AcAgSe2 (space group R-3m) by ML-r2SCAN+rVV10 and r2SCAN => frequency of the strongest IR mode 117 cm^-1
CsS2Y (space group R-3m) by ML-r2SCAN meta-GGA => r²SCAN bandgap excluding SOC 2.49 eV
InSe (0001) (P63/mmc) deposited on Mg3NF3 (100), lattice match 2 by ML-r2SCAN+rVV10 with HSE06 band edges => CBM of InSe relative to Mg3NF3 -4.02 eV
Au3Ba4Bi2Sb6 (space group Cm) by ML-r2SCAN+rVV10 => width of the energy range where the principal components of Re ε differ in sign 0.000 eV
V3Rh4Zn (space group Pmma), neutral Rh vacancy, Rh-rich by ML-r2SCAN meta-GGA => ΔEf without atomic relaxation 2.52 eV
Rh5Sc6Sn (space group Immm) by ML-r2SCAN meta-GGA => reflectance at 550 nm 34.9 %
Al6Fe9Ir2N2 (space group Imm2) by ML-r2SCAN meta-GGA => slope of ln(magnetic moment) vs. ln(volume) 0.91
HfMg2N4Sn (space group P2/m) by ML-r2SCAN meta-GGA => total infrared absorption intensity 11941 km/mol
RbYbCoO3 (space group P21) by ML-r2SCAN+U => separation of the two highest valence bands in the VBM spin channel 0.016 eV
Fe2SSb3 (space group I4/mmm) by ML-r2SCAN meta-GGA => density of states at the Fermi level 0.352 per eV per atom
S5SnSr4 (space group I4) by ML-r2SCAN+rVV10 shifted to the HSE06 gap => no(589 nm) 2.51
As3Ga3Ge3Te (space group C2/m) by ML-r2SCAN+rVV10 => absorption cross section per particle volume (C_abs/V) for a small sphere immersed in water, 400 to 700 nm 5.76 μm²/μm³
Be2CdP8Sn4Zn (space group Pm) by ML-GW (G₀W₀@r2SCAN) => estimated lowest direct energy gap with spin–orbit effects 1.52 eV
BaF7Fe2 (space group P-1) by ML-r2SCAN+U => estimated band-gap deformation potential dE_g/d ln V 0.55 eV
CaGa3Pd3Sr2 (space group P-3) by ML-r2SCAN meta-GGA => theoretical density 5.94 g/cc
O22Si4Sr4Zr5 (space group C2/m) by ML-r2SCAN meta-GGA => net magnetization 0.000 Bohr magnetons per atom
La3IrPt (space group C2/m) by ML-r2SCAN meta-GGA => energy of cohesion 5.80 eV atom⁻¹
Ca4Hf2SbSn (space group P4/mmm) by ML-r2SCAN meta-GGA => reflectance at 550 nm 43.1 %
aluminum thiophosphate (space group I-43m) by ML-r2SCAN+U => largest phonon band gap 59 cm^-1
AcBrLiSb (space group P3m1) by ML-r2SCAN shifted to the HSE06 gap => no(589 nm) 3.35
C3Ga2Zr5 (space group R-3m) by ML-r2SCAN meta-GGA => largest phonon band gap 175 cm^-1
Ag4InLa5 (space group Fm-3m) by ML-r2SCAN meta-GGA => absorption cross section per particle volume (C_abs/V) for a small sphere immersed in water, 700 to 1350 nm 6.76 μm²/μm³
H5LiZn2 (space group P-1) by ML-HSE06 hybrid DFT => estimated Eg^SOC 4.43 eV
germanium(II) chloride (space group R-3m) by ML-r2SCAN+U+rVV10 => estimated band-gap deformation potential dE_g/d ln V 1.08 eV